Predictions of a model fitted to DFT (not calculations):

When a (0001) slab of (NO)(AsF6) (R3, rhombohedral) (from the bulk band edges) is calculated with ML-r2SCAN, the ionization energy is 10.10 eV.

When a (100) slab of Sr4CdO5 (I4/m, tetragonal) (from the bulk band edges) is calculated with ML-HSE06, the ionization energy is 4.63 eV.

When the (110) surface of InAl2As3 (P-4m2) (from the bulk band edges) is calculated with ML-HSE06, the ionization energy is 5.52 eV.

We ran ML-HSE06 on a (010) slab of AgCu3I4 (Pmn2_1, orthorhombic) (from the bulk band edges) and found that its ionization energy is 5.76 eV.

When a (103) slab of Li2La2Ti3O10 (I4/mmm, tetragonal) (from the bulk band edges) is calculated with ML-HSE06, the ionization energy is 6.76 eV.

We ran ML-HSE06 on a (010) slab of C4H14CdCl4P2 (P2_1/c, monoclinic) (from the bulk band edges) and found that its ionization energy is 7.51 eV.

When a (010) slab of Sm4B4O11 (Pm, monoclinic) (from the bulk band edges) is calculated with ML-r2SCAN (remark: 4f levels left out), the ionization energy is 3.87 eV.

We ran ML-HSE06 on the (01-12) surface of MnCrF6 (R-3) (from the bulk band edges) and found that its ionization energy is 9.60 eV.

We ran ML-r2SCAN on the (130) surface of CsOH (Cmc21) (from the bulk band edges) and found that its ionization energy is 3.70 eV.

We ran ML-r2SCAN+U on the (110) surface of KVSbO6 (P42nm) (from the bulk band edges) and found that its ionization energy is 6.35 eV.

When a (11-1) slab of Cu2MnTe2 (P2/c, monoclinic) (from the bulk band edges) is calculated with ML-r2SCAN+rVV10, the ionization energy is 4.63 eV.

We ran ML-r2SCAN+U on a (011) slab of Te2(SeO3)3 (F222, orthorhombic) (from the bulk band edges) and found that its ionization energy is 6.78 eV.

When a (310) slab of Mg2Cu(NbO4)2 (C2/m, monoclinic) (from the bulk band edges) is calculated with ML-HSE06, the ionization energy is 8.12 eV.

When a (100) slab of LiOCN (Pnma, orthorhombic) (from the bulk band edges) is calculated with ML-r2SCAN, the ionization energy is 6.47 eV.

When a (001) slab of Cs5AgO2Se (P4/mmm, tetragonal) (from the bulk band edges) is calculated with ML-HSE06, the ionization energy is 2.47 eV.

When a (210) slab of KBF4 (Pnma, orthorhombic) (from the bulk band edges) is calculated with ML-r2SCAN, the ionization energy is 9.74 eV.

We ran ML-HSE06 on a (001) slab of C6H2Br3OCs (C2/c, monoclinic) (from the bulk band edges) and found that its ionization energy is 5.61 eV.

We ran ML-HSE06 on a (0001) slab of Y5Zn5As2P3S5 (R-3m, rhombohedral) (from the bulk band edges) and found that its ionization energy is 5.10 eV.

When a (101) slab of perovskite LaLuO3 (from the bulk band edges) is calculated with ML-HSE06, the ionization energy is 5.31 eV.

When a (001) slab of Ca3Sn2O7 (Cmcm, orthorhombic) (from the bulk band edges) is calculated with ML-r2SCAN, the ionization energy is 6.64 eV.

When a (110) slab of LuBO2Se (Cmc2_1, orthorhombic) (from the bulk band edges) is calculated with ML-HSE06, the ionization energy is 5.95 eV.

When a (101) slab of SrSe (Pnma, orthorhombic) (from the bulk band edges) is calculated with ML-HSE06, the ionization energy is 4.88 eV.

We ran ML-HSE06 on a (100) slab of LiCa2InGe2 (Pnma, orthorhombic) (from the bulk band edges) and found that its ionization energy is 2.20 eV.

When the (010) surface of Na2ZnCl4 (Pmn21) (from the bulk band edges) is calculated with ML-r2SCAN+rVV10, the ionization energy is 7.73 eV.